Crystal  Space group  Theory  DD-r²SCANH direct–fundamental gap difference E_g,dir − E_g [eV]
monoclinic ScO2  C2/m  ML-DD-r2SCANH with spin-orbit coupling  0.133